| compound | space group | theory | estimated band gap [eV] |
|---|---|---|---|
| K2Sr(MoO4)2 | R-3m, rhombohedral | ML-r2SCAN+rVV10 | 4.83 |